Pnma SrRuO3(010) on P-4m2 CdZnTe2(001) [zincblende (100)]; ML-r2SCAN+rVV10 (remark: this method failed a lab check); interfacial work of separation: 1.18 J m-2
amorphous Se29Si9S62; an ML model of a learned potential; density: 2.49 g cm⁻³